Machine-learning estimates, not calculations

α-quartz SiO2, single Mg atom replacing Si with Li on the Si sublattice as its nearest neighbour
functional: ML-estimated HSE06
binding energy (positive if they attract) (between neutral defects): 3.93 eV